Rough figures, taken from calculations and perturbed at random.

If approximate DFT (r2SCAN) is used for the Ni host with Zn solute at T = 700 K, the resulting E_seg at the most stable site is about -0.45 eV.
Our approximate hybrid DFT (HSE06) estimate of the metastable (1-/0) defect level above the top of the valence band for B on Al's site next to B on Al's site in wurtzite AlN (P63mc) is 5.52 eV.
Note that the approximate hybrid DFT (HSE06) E_bind (neutral defects, positive means attraction) for a pair made of a Ge dopant on an Al site and a Ga dopant on an Al site in wurtzite AlN is 0.15 eV.
For a system consisting of Al_Si at the a-Ti0.50Si0.50/Si contact (plane 4, site 3, 4 Si neighbours, wide sample 3), the approximate r²SCAN (VASP, relaxed) segregation energy E_seg from the bulk is -0.74 eV.
Modelling the Fe-on-Al or Fe-on-Ga substitutional defect at the interface of Al0.5Ga0.5As on (001) GaAs (1.56×10¹⁴/cm²) with approximate hybrid DFT (HSE06), one finds that the energy to transfer the dopant from the GaAs interior to the interface is -0.03 eV.
Within the approximate r²SCAN+rVV10 with HSE06 band edges approximation, the ΔEc (PbI2 relative to MgAl2Se4) for a bilayer with PbI2 on top of MgAl2Se4 takes the value -1.16 eV.
According to approximate r²SCAN+rVV10 with HSE06 band edges, the ΔEc (ZnIn2Te4 relative to As2O5) for I-4 ZnIn2Te4(100) on P212121 As2O5(100) equals about 0.70 eV.
Our approximate DFT (r2SCAN) estimate of the barrier to long-range migration in three dimensions for S hopping between interstitial positions in Al1 N1 (P63mc, No. 186, wurtzite, neutral) is about 1.2 eV.
Checked the approximate r²SCAN+rVV10 with HSE06 band edges ΔEv (GaS relative to HgI2) for a bilayer with HgI2 on top of GaS (remark: this method failed a lab check: barrier for holes) and got -0.3 eV.
With the approximate r²SCAN+rVV10 functional, the unrelaxed work of adhesion for monolayer PtTe2 on TiC(100) works out to 0.49 J m⁻².
Approximate hybrid DFT (HSE06) puts the (3-/1-) defect level above the top of the valence band for a pair made of a H interstitial defect and a Sn dopant on a Hf site in m-HfO2 at 4.88 eV.
